# Learned estimates of DFT results for real and hypothetical materials

CaB2Ge2O8 (space group P-3), (0001) surface, from the bulk band edges by ML-r2SCAN meta-GGA -> ionization potential 5.5 eV
Ag3Sn on Si (111), with Li segregation by ML-r2SCAN with HSE06 band edges (remark: this method failed a lab check) -> ΦBn 0.6 eV
monoclinic LaBS3 (space group P21/m) by ML-r2SCAN+D4 -> rigidity modulus 17 GPa
Ga2O3 (100) [C2/m]/Gd3NbO7 (010) [Cmcm] stack by ML-r2SCAN+rVV10 (remark: this method failed a lab check) -> ideal work of separation 0.9 J/m2
BaPbAl4O8 (space group Pmn21) by ML-r2SCAN meta-GGA -> predicted band-gap energy 4.6 eV
Mg2Y on diamond (110) by ML-r2SCAN meta-GGA -> interfacial energy σ 3.2 J/m2
tetragonal ZrRhCu2 (001) surface (space group I4/mmm) by ML-r2SCAN+rVV10 -> electron work function 4.5 eV
triclinic C15H10N2S (space group P-1) by ML-r2SCAN+rVV10 -> me* 5 mₑ